| crystal | space group | method | result |
|---|---|---|---|
| monoclinic RaBe3O4 | P2/c | ML-HSE06 hybrid DFT | estimated bandgap 5.72 eV |
| monoclinic CdZnGeO3 | P2_1/c | ML-r2SCAN meta-GGA | rigidity modulus 23.4 GPa |